# Machine-learning estimates (not first-principles results)

Calculations on C₁₂H₂₆Br₂Ta₂O₂ (space group P-1, triclinic) with ML-r2SCAN+rVV10 yield an elastic constant (C44) of 7.4 GPa.
Calculations on GaZnCa₆ (space group I4/mmm, tetragonal) with ML-DFT (r2SCAN) yield an interband ε2 (1 eV) of 26.7.
Calculations on ScGaAs₂O₈(101) surface (space group I-4m2, tetragonal) (from the bulk band edges) with ML-hybrid DFT (HSE06) yield an electron affinity of 3.18 eV.
With ML-r2SCAN+rVV10, we obtain for CaNa₆Br₈ (space group Fm-3m, cubic) (300 K) a median speed (heat carriers) of 1.69 km/s.
Calculations on Co₅As₂Bi (space group Pbam, orthorhombic) with ML-DFT (r2SCAN) yield a formation energy with spin-orbit coupling of 0.07 eV/atom.
Calculations on Ba9Ca4Pd8Au3 (space group P-3m1) with ML-r2SCAN+rVV10 yield a formation energy with spin-orbit coupling of -0.59 eV/atom.
With ML-r2SCAN+U+rVV10, we obtain for CdOF₃ (space group C2/c, monoclinic) a predicted gap slope with log volume of 0.53 eV.
With ML-r2SCAN+rVV10, we obtain for CaBr2 (space group Pnma) a predicted gap slope with log volume of 1.54 eV.
Calculations on MnIn2AsS2 (space group I-4m2) with ML-DFT (r2SCAN) yield a reflectance (633 nm) of 19.9 %.
Calculations on RhIn₆Dy₄Sr₆ (space group F-43m, cubic) with ML-DFT (r2SCAN) yield a cohesive energy with spin-orbit coupling of 3.18 eV/atom.
With ML-DFT (r2SCAN), we obtain for Ru₄Co₄FeTa₃ (space group Im-3m, cubic) an elastic constant (C44) of 133.3 GPa.
Calculations on ReTb₃O₇ (space group Amm2, orthorhombic) with ML-r2SCAN and HSE06 yield a largest thickness coupling k2 of 6.66 %.
Calculations on Ag₃Zn₄Er₃K (space group Cmmm, orthorhombic) with ML-DFT (r2SCAN) yield a formation energy with spin-orbit coupling of -0.26 eV/atom.
Calculations on Co2OsGe3 (space group P4/mmm) with ML-DFT (r2SCAN) yield a size of the spin polarisation at Fermi level of 2.7 %.
Calculations on MnV10Ge2PbF24 (space group C2/c) with ML-r2SCAN+U yield a mean sound speed of 2.54 km/s.
Calculations on FeGe₂Pt₂C₂S₇ (space group C2, monoclinic) with ML-r2SCAN and PBEsol+U yield a birefringence of 0.665.
Calculations on AgGa₂Zn₃F₂ (space group R-3m, rhombohedral) with ML-DFT (r2SCAN) yield an absorption of a small sphere in water (700 to 1350 nm) of 3.56 μm²/μm³.
With ML-hybrid DFT (HSE06), we obtain for MgMn(BO3)2 (space group P-1) a lead of parallel spins over the best other order of -4 meV per magnetic atom.
Calculations on Cu₂Mg₄La (space group Cmmm, orthorhombic) with ML-DFT (r2SCAN) yield an interband ε2 (1.25 eV) of 23.5.
With ML-DFT (r2SCAN), we obtain for CuGa₃In₆Ce₂Ge₂ (space group Cmmm, orthorhombic) an interband ε2 (2 eV) of 25.8.
With ML-r2SCAN+rVV10, we obtain for BiTi₂S₂ (space group P-3m1, trigonal) a daylight through a 10 nm film of 32.1 %.
Calculations on CsB₂₁H₁₈ (space group C2, monoclinic) with ML-r2SCAN shifted to the HSE06 gap yield an efficiency of an ideal solar cell 0.5 μm thick by direct absorption of 0.0 %.
With ML-r2SCAN+U, we obtain for KCrW₂O₈ (space group P-3, trigonal) a predicted least direct gap slope with log volume of 0.14 eV.
Calculations on V6PtGa (space group Pm-3) with ML-DFT (r2SCAN) yield a resistivity times mean free path of 16.0 ×10⁻¹⁶ Ω m².
With ML-HSE06 + SOC, we obtain for In0.75Al0.25As/ZnSe on In0.625Al0.375As(001) a predicted second layer's gap of 1.81 eV.
With ML-DFT (r2SCAN), we obtain for Al₂Ba₉Sr (space group I4₁/amd, tetragonal) an absorption of a small sphere in water (700 to 1350 nm) of 7.72 μm²/μm³.
Calculations on NiMg₂Ca₂F₁₀ (space group I-4m2, tetragonal) with ML-r2SCAN shifted to the HSE06 gap yield a refractive index at 589 nm of 1.43.
Calculations on CdS₂ (space group P4₁2₁2, tetragonal) (300 K) with ML-r2SCAN+rVV10 yield a median free path (heat carriers) of 63 nm.
Calculations on Sr₂MnB₂O₆ (space group C2/m, monoclinic) with ML-r2SCAN+U and HSE06 yield an electronic polarisability of 12.7 Å³ per formula unit.
Calculations on GaZn₄Nb₅ (space group P4/mmm, tetragonal) with ML-DFT (r2SCAN) yield a lowest plasmon of 17.3 eV.
With ML-DFT (r2SCAN), we obtain for Ba3Ni3Pd6Rh5 (space group P-62m) an elastic constant (C13) of 79 GPa.
Calculations on MgCaC₂O₆ (space group P-1, triclinic) with ML-hybrid DFT (HSE06) yield a refractive index of 1.615.